Surrogate-model predictions

At the ML-r2SCAN+rVV10 level, tetragonal diplatinum silicide (112)/monoclinic tantalum pentoxide (110) (remark: this method failed a lab check: work of separation) shows a W_sep of 0.99 J/m^2.
According to ML-r2SCAN+rVV10, cubic barium fluoride (111)/orthorhombic tin sesquisulfide (101) has a W_sep of 0.13 J/m^2.